Values estimated by a neural network for materials that may not exist (not simulated directly)

bilayer Nb<sub>2</sub>GaSe<sub>2</sub> in the 1T phase
functional: ML-r²SCAN+rVV10
remark: this method failed a lab check
work of separation W<sub>sep</sub>: 0.40 J/m^2

PdSe bilayer
functional: ML-r²SCAN+rVV10
remark: this method failed a lab check
work of separation W<sub>sep</sub>: 0.57 J/m^2

VGeTe<sub>3</sub> bilayer
functional: ML-r²SCAN+rVV10
remark: this method failed a lab check
work of separation W<sub>sep</sub>: 0.30 J/m^2

bilayer FeSe(SeH)
functional: ML-r²SCAN+rVV10
remark: this method failed a lab check
work of separation W<sub>sep</sub>: 0.37 J/m^2